Properties predicted by machine learning for known or invented materials (not calculations)

ML-r2SCAN+D3 gives Ge–Si–Te–Se glass (31 at.% Ge, 10 at.% Si, 26 at.% Te and 33 at.% Se) (remark: a learned potential made the glass) a predicted gap without tail states of 1.32 eV.